Machine-learning estimates, not calculations

[ML-estimated HSE06 hybrid DFT] rutile SnO2 (P4_2/mnm, tetragonal), diffusion of interstitial S, 2- charge state: migration barrier = 0.56 eV